Surrogate-model predictions

| Formula | Space group | System | Method | Result |
|---|---|---|---|---|
| monoclinic HfO2 | P21/c | C on O's site next to P on Hf's site | ML-HSE06 | Eb (isolated defects minus complex) for C_O⁻² + P_Hf⁻¹ ⇌ (C_O–P_Hf)⁻³ 0.75 eV |
| wurtzite ZnO | P63mc | N on O's site next to interstitial Cl | ML-estimated HSE06 | Eb (isolated defects minus complex) for Fermi level at the valence band maximum -0.86 eV |
| GaN | - | substitutional bromine on the nitrogen site adjacent to substitutional potassium on the gallium site (Br_N–K_Ga) | ML-predicted HSE06 | Eb (isolated defects minus complex) for Br_N⁺² + K_Ga⁻¹ ⇌ (Br_N–K_Ga)⁺¹ 1.73 eV |
| monoclinic ZrO₂ | - | tungsten hopping between interstitial positions, charge state +3 | ML-predicted HSE06 | migration barrier 2.72 eV |